These calculated values have been blurred a little, so none is exact

Formula, Symmetry, Case, Method, Remark, Result
wurtzite GaN, -, phosphorus atom occupying a nitrogen site beside cadmium at a gallium site, approximate HSE06, Cd_Ga–P_N(+4) can rearrange into a lower defect; Cd_Ga–P_N(+4) may not be converged; Cd_Ga–P_N can rearrange into a lower defect, energy of the +4/0 transition below the conduction band bottom 2.33 eV
2H-MoS2, P63/mmc, first-neighbour pair formed by one C atom in place of a host S atom and C at a site normally held by S, approximate HSE06, -, -1/-2 ionization level above the VBM 0.95 eV
alpha-Al2O3, -, missing O atom beside a C atom occupying an O site, approximate HSE06, the host may rearrange around C_O–v_O(+8); C_O–v_O(+8) may not be converged; C_O–v_O(+6) can rearrange into a lower defect; the host may rearrange around C_O–v_O(+6); C_O–v_O(+6) may not be converged, ε(+8/+6) above the valence band maximum 1.19 eV
BN, -, "interstitially diffusing Pt in charge state 0, zinc-blende", approximate HSE06, -, activation energy for migration (in all three dimensions) 3.99 eV
alpha-quartz SiO2, P3221, first-neighbour pair formed by one Hf atom in place of a host Si atom and B at a site normally held by Si, approximate HSE06, -, transition level below conduction band (0/-1) 5.54 eV
baddeleyite-type HfO2, -, nearest-neighbour configuration of Al occupying one Hf site and substitutional Ta on the Hf site, approximate HSE06, -, reaction energy gain for Al_Hf(-1) + Ta_Hf(0) → Al_Hf–Ta_Hf(-1) 0.05 eV
hexagonal La2O3, -, F_O substitution next to a strontium atom occupying a lanthanum site, approximate HSE06, -, defect-pair binding energy for F_O(+1) + Sr_La(-1) → F_O–Sr_La(0) 0.26 eV
"SiGe, ordered as zinc blende (the real alloy is random)", -, He_int^0, approximate HSE06, -, rate-limiting migration barrier (in all three dimensions) 0.51 eV